# Machine-learning estimates for known or invented materials (not first-principles results)

| Compound | Space group | Method | Result |
|---|---|---|---|
| CaMoS4W2 | P-1, #2 | ML-G0W0 with spin-orbit coupling | predicted band gap 1.49 eV |
| CdTe(110) contacted by Ta2Co | - | ML-DFT-r2SCAN | areal energy density of the interface 1.11 J/m^2 |